Machine-learning estimates, not calculations

a tetragonal IrO2 (100)/hexagonal ZnO (11-20) junction was studied in ML-estimated r²SCAN+rVV10 (remark: this method failed a lab check: work of separation), where its work of separation equals 1.92 J/m².

Pnma SrGd2O4(001) on Pa-3 MgTe2(110) was studied in ML-estimated r²SCAN+rVV10, where its work of separation equals 0.67 J/m².

a rhombohedral RbHoSe2 (10-14)/tetragonal OsAl2 (110) junction was studied in ML-estimated r²SCAN+rVV10, where its work of separation equals 1.09 J/m².

Within ML-estimated r²SCAN+rVV10, Tl(0001) on MgGa2O4(001) (spinel structure) (remark: this method failed a lab check: a work of adhesion's change between two substrates) is found to have a work of separation of 0.52 J/m².

a cubic K3AuO (110)/orthorhombic ZrO2 (110) junction was studied in ML-estimated r²SCAN+rVV10, where its work of separation equals 1.09 J/m².

an orthorhombic NiB (010)/trigonal Ta2C (01-11) junction was studied in ML-estimated r²SCAN+rVV10, where its work of separation equals 3.83 J/m².

Within ML-estimated r²SCAN+rVV10, a rhombohedral AgScO2 (0001)/hexagonal BaTiSi3O9 (0001) junction is found to have a work of separation of 1.36 J/m².

a cubic KF (100)/cubic SnTe (110) junction was studied in ML-estimated r²SCAN+rVV10, where its work of separation equals 0.22 J/m².

a hexagonal Hf5Si3 (10-11)/cubic MgAl2O4 (110) junction was studied in ML-estimated r²SCAN+rVV10 (remark: this method failed a lab check: work of separation), where its work of separation equals 1.64 J/m².

a cubic Ag (111)/cubic BaS (100) junction was studied in ML-estimated r²SCAN+rVV10 (remark: this method failed a lab check: work of separation), where its work of separation equals 0.67 J/m².

a trigonal PtTe2 (0001)/cubic VN (100) junction was studied in ML-estimated r²SCAN+rVV10, where its work of separation equals 0.79 J/m².

Within ML-estimated r²SCAN+rVV10, Pm-3m HoTl(111) on P-3m1 PtTe2(0001) is found to have a work of separation of 1.7 J/m².

a tetragonal WSi2 (101)/hexagonal Ni3N (11-21) junction was studied in ML-estimated r²SCAN+rVV10, where its work of separation equals 3.84 J/m².

Within ML-estimated r²SCAN+rVV10, a cubic LaRh2 (100)/cubic Ag (111) junction is found to have a work of separation of 2.32 J/m².

Within ML-estimated r²SCAN+rVV10, a hexagonal MoN (10-10)/cubic Pd3Sn (100) junction is found to have a work of separation of 3.31 J/m².

Within ML-estimated r²SCAN+rVV10, a TaN (10-10) (P-6m2)/cubic PbSe (100) junction (remark: this method failed a lab check: work of separation) is found to have a work of separation of 0.58 J/m².

Within ML-estimated r²SCAN+rVV10, a cubic Pt (111)/cubic Pd3Sn (100) junction is found to have a work of separation of 3.63 J/m².

Within ML-estimated r²SCAN+rVV10, a cubic YZn (111)/rhombohedral RbLaS2 (0001) junction (remark: this method failed a lab check: work of separation) is found to have a work of separation of 0.25 J/m².

P63/mmc ScTe(10-10) on P-3m1 CaMg2Bi2(0001) was studied in ML-estimated r²SCAN+rVV10 (remark: this method failed a lab check: work of separation), where its work of separation equals 0.4 J/m².

a cubic ZrB12 (100)/cubic Nb3Sn (100) junction was studied in ML-estimated r²SCAN+rVV10, where its work of separation equals 5.01 J/m².

Pd(001) on SrSnO3(001) (orthorhombic perovskite structure) was studied in ML-estimated r²SCAN+rVV10 (remark: this method failed a lab check: a work of adhesion's change between two substrates), where its work of separation equals 1.76 J/m².

Within ML-estimated r²SCAN+rVV10, a cubic NbRuSb (110)/cubic CsF (100) junction is found to have a work of separation of 0.86 J/m².

Within ML-estimated r²SCAN+rVV10, a cubic ErSb (100)/cubic ZnSe2 (100) junction (remark: this method failed a lab check: work of separation) is found to have a work of separation of 0.98 J/m².

Within ML-estimated r²SCAN+rVV10, a cubic LaNi2 (111)/W (100) (Im-3m) junction is found to have a work of separation of 3.49 J/m².

a hexagonal C (0001)/cubic Mo (110) junction was studied in ML-estimated r²SCAN+rVV10, where its work of separation equals 1.4 J/m².

Fm-3m Ir(110) on P-1 HfZrO4(001) [baddeleyite (001)] was studied in ML-estimated r²SCAN+rVV10 (remark: this method failed a lab check: work of separation), where its work of separation equals 2.01 J/m².

a cubic CdO (100)/cubic RuSi (100) junction was studied in ML-estimated r²SCAN+rVV10, where its work of separation equals 2.16 J/m².

Pm-3m K3AuO(110) on Pnma Ba3GeO(010) was studied in ML-estimated r²SCAN+rVV10, where its work of separation equals 1.17 J/m².

Within ML-estimated r²SCAN+rVV10, a cubic Nb3Ge (110)/trigonal Mg3Nb6O11 (11-20) junction (remark: this method failed a lab check: work of separation) is found to have a work of separation of 2.89 J/m².

Within ML-estimated r²SCAN+rVV10, an orthorhombic BiF3 (010)/hexagonal GaN (10-10) junction is found to have a work of separation of 1.14 J/m².

Within ML-estimated r²SCAN+rVV10, I4/mcm Pt3Ge(101) on I41/amd BaCu2O2(100) (remark: this method failed a lab check: work of separation) is found to have a work of separation of 1.58 J/m².

Within ML-estimated r²SCAN+rVV10, a cubic LuMg (100)/orthorhombic Ba3P4 (010) junction (remark: this method failed a lab check: work of separation) is found to have a work of separation of 1.88 J/m².